Rough figures, taken from calculations and perturbed at random.

For a system consisting of a Li–vacancy defect pair (Li(Zn)–v(Ga)) in GaInO4Zn (#10, an ordered alloy) (remark: the host may rearrange around Li_Zn–v_Ga(-1); Li_Zn–v_Ga can rearrange into a lower defect), the approximate DFT-HSE06 metastable transition level below conduction band (-1/-2) is about 0.2 eV.
With the approximate r2SCAN+rVV10 with HSE06 band edges functional, the valence offset (film less substrate) for the BaTe2 (101) [I4/mcm]/PbZrO3 (011) [Pbam] heterojunction works out to about 1.77 eV.
With the approximate DFT-HSE06 functional, the binding energy (positive if they attract) (Fermi level at the valence band's top) for a Sn–vacancy defect pair (Sn(Si)–v(O)) in quartz (O2Si) (#154) (remark: Sn_Si–v_O(+2) may not be converged) works out to about 1.06 eV.
Within approximate DFT-r2SCAN, the lowest energy found relative to the nearest pair (charge -2, 3.85 Å apart) for Mg on Al's site next to Mg on Al's site in alpha-Al2O3 (R-3c) comes to -0.1 eV.
The approximate DFT-r2SCAN value of the lowest energy found relative to the nearest pair (charge +2, 4.34 Å apart) for Ge on Ga's site next to Ge on Ga's site in β-Ga2O3 (C2/m) is -0.3 eV.
The work of separation that approximate r2SCAN+rVV10 assigns to AlAs (100) [F-43m] on a CdSe (110) [F-43m] substrate is 1.11 J/m².
At the approximate DFT-r2SCAN level, the segregation energy at the deepest site for the Ni host with Pt solute at T = 550 K is about -1.3 eV.
Modelling a Mg–N defect pair (Mg(Ti)–N(O)) in anatase O2Ti (remark: Mg_Ti–N_O(+5) has rearranged away from the named sites; Mg_Ti–N_O(+5) may not be converged) with approximate DFT-HSE06, one finds that the metastable transition level below conduction band (+5/+4) is about 0.8 eV.
Turning to CoSi (110) [P2_13] on a Cu3Au (110) [Pm-3m] substrate, the approximate r2SCAN+rVV10 work of separation amounts to 2.90 J/m².
The approximate HSE06 with spin–orbit coupling value of the segregation energy from the bulk for Al_Si in the film at the a-Ti0.50Si0.50/Si interface (sample 1, site 5, neighbors: 5 Ti, 3 Si) is about -1.2 eV.
For interstitial Fe diffusion in GaInO4Zn (#10, ordered crystalline, 3+ charge state, unpaired electrons: 5), the migration barrier (along [0 1 0]) at the approximate DFT-HSE06 level of theory is 1.6 eV.
Based on approximate DFT-r2SCAN, the shift of the band offsets (Al0.25Ga0.75N less GaN) for Sb substituting for N at the Al0.25Ga0.75N/GaN(0001) heterointerface (0.71×10¹⁴ per cm²) is estimated at about -0.06 eV.
Q: What is the approximate DFT-r2SCAN binding energy (positive if they attract) (Ti_Al(+1) + Zn_Al(+1) → Ti_Al–Zn_Al(+2)) for a Ti–Zn defect pair (Ti(Al)–Zn(Al)) in alpha-Al2O3 (#167)? A: about -0.10 eV.
What does approximate DFT-HSE06 give for the transition level below conduction band (0/-1) of a C–W defect pair (C(O)–W(Hf)) in HfO4Zr (#7, an ordered alloy)? 1.56 eV.
The approximate DFT-r2SCAN data give the migration barrier (within the (-1 0 2) plane) for interstitial Na diffusion in HfO2 (#14, monoclinic, 1+ charge state) as 2.21 eV.
Turning to Sb_Si at the a-Ni0.50Si0.50/Si contact (plane 4, site 1, 4 Si neighbours, sample 1), the approximate r2SCAN (VASP, relaxed, k points: 4, spin orbit: False) segregation energy from the bulk amounts to about -0.06 eV.
As for a Si atom occupying a Hf lattice site (Si(Hf)) in o-HfO2 (#29), the transition level above valence band (+1/0) with approximate DFT-HSE06 comes out at 0.86 eV.
